Rough figures, taken from calculations and perturbed at random

Q: What does approximate hybrid DFT (HSE06) give for Fe on Ga's site next to interstitial Li in wurtzite GaN (P63mc)?
A: The binding energy (positive if they attract) (Fe_Ga(-1) + Li_i(+1) → Fe_Ga–Li_i(0)) is 1.04 eV.

Q: What does approximate hybrid DFT (HSE06) give for the Mg_Hf-Mg_Hf complex in baddeleyite-type HfO2 (remark: Mg_Hf–Mg_Hf(-4) may not be converged)?
A: The binding energy (positive if they attract) (Fermi level at the conduction band's bottom) is -0.77 eV.

Q: What does approximate hybrid DFT (HSE06) give for the P_C-Ge_Si complex in 4H-SiC?
A: The binding energy (positive if they attract) (between neutral defects) is 0.1 eV.

Task: estimate the approximate hybrid DFT (HSE06) result for the Li_Ga-Be_Ga complex in β-Ga2O3.
Answer: binding energy (positive if they attract) (Be_Ga(0) + Li_Ga(0) → Be_Ga–Li_Ga(0)) 0.36 eV